Neural-network predictions for materials that may not exist (not first-principles results):

RhYSr3O6 in R-3c by ML-r2SCAN → electronic dielectric constant 4.42
ZnTe0.1875S0.8125/Ge interface, coherently strained to (110)-oriented GaAs by ML-HSE06 + SOC (remark: this method failed a lab check) → band offset CBM(Ge) − CBM(ZnS0.8125Te0.1875) -0.01 eV